# Values estimated by a neural network for known or invented materials

Formula, Method, Remark, Dens. [g cm⁻³]
amorphous Sr₆₀Fe₂₇Y₁₃, ML-r²SCAN, a learned potential made the glass, 3.52
amorphous Ge₁₇P₆Te₃₉S₃₈, ML-r2SCAN+rVV10, a learned potential made the glass, 4.06
amorphous 80.2ZrO₂-11.4Y₂O₃-8.4Ta₂O₅ (mol%), ML-r2SCAN+rVV10, a learned potential made the glass, 5.93
amorphous 54Lu₂O₃·46Sc₂O₃, ML-r2SCAN+rVV10, a learned potential made the glass, 6.98
amorphous Te65Nb21Ti14 oxide, ML-r2SCAN+rVV10, a learned potential made the glass, 5.14
amorphous Sn₁₃Ge₄₅Se₄₂, ML-r2SCAN+rVV10, a learned potential made the glass, 5.14
amorphous Al38Ti29Si26La7 oxide, ML-r2SCAN+rVV10, a learned potential made the glass, 3.38
amorphous Ge₁₃Si₈₇, ML-r2SCAN+rVV10, a learned potential made the glass, 3.86